Q: What does ML-r2SCAN+rVV10 give for C14H30N2O14 in P-1?
A: The electron band mass is 8.1 m0.

Q: What does ML-r2SCAN+rVV10 give for orthorhombic SnBrF in No. 62 (remark: without LO-TO splitting)?
A: The highest phonon wavenumber at q = 0 (without LO–TO splitting) is 350 cm^-1.

Task: estimate the ML-DFT-r2SCAN result for triclinic SrTi6O13 in No. 2.
Answer: orientation-averaged linear expansion coefficient α(300 K) 8.5 10⁻⁶/K

Q: What does ML-r2SCAN+rVV10 give for amorphous Ge22S42Se28Si8 (remark: a learned potential made the glass)?
A: The ρ is 3.03 g/cm³.

Q: What does ML-DFT-r2SCAN give for the neutral fluorine vacancy in monoclinic BaSF6 in No. 5 (F-rich)?
A: The formation enthalpy is 3.41 eV.

Q: What does ML-RPBE give for the orthorhombic DyCrB4(001) surface in No. 55?
A: The E_ad of Cl using RPBE is -2.42 eV.

Task: estimate the ML-DFT-r2SCAN result for the neutral oxygen vacancy in cubic CaMoO3 in No. 221 (O-rich).
Answer: formation enthalpy 5.25 eV

Q: What does ML-r2SCAN+rVV10 give for amorphous Ge44Se47Te9 (remark: a learned potential made the glass)?
A: The Young's modulus E is 25.1 GPa.

Q: What does ML-GW (G₀W₀@r2SCAN) give for triclinic NaYSb3Se3Cl7 in No. 2?
A: The predicted E_g is 3.02 eV.

Task: estimate the ML-r2SCAN+rVV10 result for amorphous Ge0.74Si0.16Nb0.1O2.05 (remark: a learned potential made the glass).
Answer: energy of formation from the elements -2.03 eV atom⁻¹

Task: estimate the ML-DFT-r2SCAN result for amorphous Mg63Si37 oxynitride with 34% N (remark: a learned potential made the glass).
Answer: form. energy -2.24 eV atom⁻¹

Q: What does ML-r2SCAN+rVV10 give for the rhombohedral ordered Hg0.5Cd0.5Se(11-20) surface in No. 160 (from the bulk band edges)?
A: The E_vac − E_VBM is 5.62 eV.

Task: estimate the ML-r2SCAN with HSE06 band edges result for the InAlAs2(110)/WNi4 interface (remark: this method failed a lab check).
Answer: n-type Schottky barrier 0.51 eV

Task: estimate the ML-r2SCAN with HSE06 band edges result for the oxygen vacancy in monoclinic Ba2ScAlO5 in No. 8 (remark: further charges may be stable).
Answer: transition level ε(1+/0) measured from the VBM 4.11 eV

Task: estimate the ML-DFT-r2SCAN result for the (20-21) surface of BaMn2P2 in P-3m1.
Answer: surface energy σ 0.76 J/m²

Q: What does ML-DFT-r2SCAN give for monoclinic ordered YSn0.5Si0.5 in No. 11?
A: The predicted E_g is 0.00 eV.